# A fitted model's guesses for possibly hypothetical materials (not simulated directly)

Q: What does ML-r2SCAN give for CaAl₂HfO₆ in P2₁/m, #11?
A: The shear modulus μ is 129 GPa.

Q: What does ML-r2SCAN give for TmBiSe₃ in Cmcm, #63?
A: The shear modulus μ is 27 GPa.

Task: estimate the ML-r2SCAN+U result for MnNi₂Cl₄ in Imma, #74.
Answer: shear modulus μ 17 GPa

Q: What does ML-r2SCAN give for Y₁₁RhF₃₆ in P1, #1?
A: The shear modulus μ is 48 GPa.

Q: What does ML-r2SCAN give for Ca₃RuInP₄ in C2/m, #12?
A: The shear modulus μ is 35 GPa.

Q: What does ML-r2SCAN+rVV10 give for Zn₄Se₃S in Pmm2, #25?
A: The shear modulus μ is 31 GPa.

Q: What does ML-r2SCAN+U give for Sr6CaCo3NiO15 in R-3m?
A: The shear modulus μ is 64 GPa.

Q: What does ML-r2SCAN+rVV10 give for HgBiSb in I4mm, #107?
A: The shear modulus μ is 13 GPa.

Q: What does ML-r2SCAN+rVV10 give for KNiUS₃ in Cmcm, #63?
A: The shear modulus μ is 24 GPa.

Task: estimate the ML-r2SCAN result for YSb₂O₆ in P-31m, #162.
Answer: shear modulus μ 61 GPa

Task: estimate the ML-r2SCAN result for Ba4PtO6 in R-3c.
Answer: shear modulus μ 40 GPa

Q: What does ML-r2SCAN give for Ni₂In₂Ga in Immm, #71?
A: The shear modulus μ is 51 GPa.

Task: estimate the ML-PBEsol result for CaLaSi3 in P4/mbm.
Answer: shear modulus μ 42 GPa

Q: What does ML-PBEsol give for Ta₃NbSi₄B₂ in R-3m, #166?
A: The shear modulus μ is 133 GPa.

Q: What does ML-r2SCAN give for BaMoMnP2 in P-42m?
A: The shear modulus μ is 36 GPa.

Q: What does ML-r2SCAN+rVV10 give for ZrH₁₉C₁₆S₃N₂O₅ in P4₂mc, #105?
A: The shear modulus μ is 7 GPa.